Estimates, from a fitted model

Each compound, then its ML-estimated hardness [GPa]
Hf$_{0.04}$Ti$_{1.96}$Ni | 6.6
Fe$_5$P$_3$ | 9.1
Tl$_9$TbO$_6$ | 1.44
HfZr$_{0.95}$Ti$_{0.05}$WC$_3$ | 23.3
Ni$_3$S | 3.62
Al$_2$Au$_5$F$_{21}$ | 2.64
La$_{0.1}$Y$_{0.9}$ | 0.56
RbCdAg$_2$Br$_5$ | 0.53
orthorhombic osmium disilicide (Pmmn) | 14.4
hexagonal V$_{0.6}$Ta$_{0.4}$B$_2$ (P6/mmm) | 27.2
Sr$_2$LiClO$_6$ | 3.36
RbHfCuSe$_3$ | 1.88
hexagonal Te$_5$Si$_3$ (P6$_3$/mcm) | 1.32
Cu$_4$Si$_4$Sb$_3$ | 5.3
LaGa | 2.75
GdPdF$_2$ | 3.83
BPd3Au | 4.76
Si$_2$Rh | 9.0
SrCr2Si2 | 5.8
Ti6Mn3Ga2O18 (P6/mcc) | 8.3
CoCuNdS$_3$ | 3.18
HfTiMoC3 | 25.2
Cl6Rb3Sm | 0.52
orthorhombic CrGa4Tm (Pbam, no. 55) | 4.09
CuMnFeCoNi | 2.46
tetragonal La$_2$CdGe$_2$ (P4/mbm) | 3.87
ZrFe$_2$Si$_2$ | 10.8
Fe$_{0.175}$Mg$_{0.075}$Mn$_{0.25}$Cd$_{0.25}$In$_{0.17}$PSe$_3$ | 2.09
GeNb2O7 | 8.5
C3NbScW | 23.9
FeCoMgCr | 3.67
AlVW | 6.6